| Formula | Space group | Method | Remark | Predicted band gap [eV] |
|---|---|---|---|---|
| double perovskite Nd2CoMnO6 | - | ML-HSE | 4f levels left out | 2.62 |
| CaTa2O4 | Pmm2 | ML-HSE | - | 2.03 |
| CdBe3Se4 | Pmn21 | ML-DD-r²SCANH with spin-orbit coupling | - | 3.99 |
| RbCa2Mo2ReO12 | C2/c | ML-HSE | - | 4.43 |
| RbBaF3 | R3c, #161 | ML-HSE | - | 7.64 |
| C16H16N2O2Pd | P2_1/c, #14 | ML-HSE | - | 3.51 |
| K2Cu2PaTe4 | C2/m | ML-DD-r²SCANH with spin-orbit coupling | - | 1.30 |
| O3Se3 | P1, #1 | ML-HSE | - | 2.21 |